crystal  space group  functional  result
gadolinium scandium copper oxide GdScCu2O4  P-3m1  ML-r2SCAN shifted to the HSE06 gap  Abbe coefficient 15.2
Hf4InN2As  P-6m2  ML-DFT (r2SCAN)  vF,rms 5.02 ×10⁵ m/s
Ni4Rh4Ga  I4/mmm  ML-DFT (r2SCAN)  magnetic moment 0.614 μ_B/atom
KCo2AlI8  R-3  ML-r2SCAN+U+rVV10  me* (∥ ab) 12.5 mₑ
calcium cobalt silicide Ca2Co3Si3  P3m1  ML-DFT (r2SCAN)  lowest bulk plasmon energy 15.8 eV
Al4Cu3Ag  Pmmm  ML-DFT (r2SCAN)  elastic stiffness constant C44 72.4 GPa
Y3Zr2Sc6Ti4In15  Pc  ML-DFT (r2SCAN)  imaginary part of the dielectric constant due to interband transitions at 3 eV 14.2
cubic sodium hydride (100)/trigonal platinum disulfide (0001) junction  -  ML-r2SCAN+rVV10 with HSE06 band edges  band offset CBM(NaH) − CBM(PtS2) 4.01 eV